Surrogate-model predictions

Within surrogate HSE06, W at a site normally held by Hf as a nearest neighbour of the K-on-Hf substitution in polar orthorhombic HfO2 (Pca21) (remark: shallow levels aren't counted) is found to have a ε(+3/+2) referenced to the valence band edge of 0.52 eV.
Within surrogate HSE06, the F_O-P_O pair in rhombohedral LaAlO3 (remark: shallow levels aren't counted) is found to have a E(+2/0) − E_VBM of 2.22 eV.
Within ML-HSE06, the O_i defect immediately neighbouring Zn substituting for Y in bixbyite Y2O3 (remark: shallow levels aren't counted) is found to have a thermodynamic charge transition level (-1/-3) from the valence band of 2.48 eV.
Cl occupying one F site in the first coordination shell of the Ca monovacancy in fluorite CaF2 was studied in estimated HSE06 (remark: shallow levels aren't counted), where its transition level above valence band (+2/+1) equals 0.82 eV.
Al substituting for Zr with an interstitial Zr atom as its nearest neighbour in monoclinic ZrO2 (P21/c) was studied in ML-predicted HSE06 (remark: shallow levels aren't counted), where its position of the 0/-1 level above the VBM equals 4.74 eV.
Within ML-estimated HSE06, a nitrogen atom occupying a boron site beside an iron atom occupying a boron site in h-BN (P63/mmc) (remark: shallow levels aren't counted) is found to have a transition level above valence band (0/-1) of 3.39 eV.
Within surrogate HSE06, the C_N substitutional defect and an interstitial N atom on neighbouring sites in wurtzite AlN (remark: shallow levels aren't counted) is found to have a transition level for +2/+1 relative to the VBM of 1.57 eV.
Within ML-predicted HSE06, the nearest-neighbour pair of the F_O substitutional defect and interstitial O in α-Al2O3 (R-3c) (remark: shallow levels aren't counted) is found to have a location of ε(+1/-1) above the valence band edge of 3.33 eV.